{"formula": "hexagonal Ho(0001)/tetragonal FePt(001) interface", "xc": "ML-r2SCAN+rVV10", "junction contact potential [eV]": -1.65}
{"formula": "Si13Te3AsSe16", "sg": "Cm, #8", "xc": "ML-r2SCAN+rVV10", "atomic volume [A^3/atom]": 27.5}
{"formula": "Nb6GaMo8Ir", "sg": "Pmma, #51", "xc": "ML-r²SCAN", "spin polarization of the current [%]": -6}
{"formula": "SrMg2Ag4", "sg": "I4/mmm, #139", "xc": "ML-r²SCAN", "small-sphere absorption in water over the 700–1350 nm range [μm²/μm³]": 3.21}
{"formula": "TaW4Si3", "sg": "I4/mcm, #140", "xc": "ML-r²SCAN", "Im ε_inter at ħω = 1 eV": 48.4}
{"formula": "TiPd2Zn2", "sg": "C2/m", "xc": "ML-r²SCAN", "daylight transmittance of a 10 nm film [%]": 19.7}
{"formula": "La2YMg5", "sg": "I4/mmm, #139", "xc": "ML-r²SCAN", "wavelength of the dip in reflectivity [nm]": 556}
{"formula": "Nb5VSb2", "sg": "P-4m2", "xc": "ML-r²SCAN", "Im ε_inter at ħω = 0.75 eV": 61}